| compound | symmetry | system | method | remark | result |
|---|---|---|---|---|---|
| Ga3Re gate electrode on a-ZrO2 | - | - | ML-r2SCAN | a learned potential made the glass; this method failed a lab check | eWF 3.91 eV |
| a-Ga8Sb18Se74 | - | - | ML-r2SCAN+rVV10 | a learned potential made the glass | formation energy E_f -0.15 eV atom⁻¹ |
| CoO2 | #130 | T/K = 300 | ML-r2SCAN+U | - | monoisotopic lattice thermal conductivity 117 W/(m K) |
| TiO2 (110) [P42/mnm] grown on ZnO (10-10) [P63mc] | - | - | ML-r2SCAN+rVV10 with HSE06 band edges | - | valence band offset Ev(TiO2) − Ev(ZnO) -0.72 eV |
| crystalline Zr3Nb gate electrode on a-HfSiO4 | - | - | ML-r2SCAN | a learned potential made the glass | unrelaxed Wad 3.07 J/m2 |
| InZn3AgS5 | #20 | - | ML-r2SCAN | - | ΔHf -0.79 eV atom⁻¹ |
| Si15H18Cl2O | #5 | - | ML-HSE06 | - | predicted energy band gap 3.63 eV |
| MgMnUO6 | P42nm | - | ML-r2SCAN+U | - | electron effective mass 6.0 m_0 |